Estimated by a model fitted to DFT

[ML-estimated r2SCAN+rVV10] film of cubic CoAl(110) on cubic K₂Te(111) (remark: this method failed a lab check: work of separation): interfacial work of separation = 0.35 J m-2
[ML-estimated r2SCAN+rVV10] P213 CoSi(100) on Pm-3m HfRu(100): interfacial work of separation = 4.57 J m-2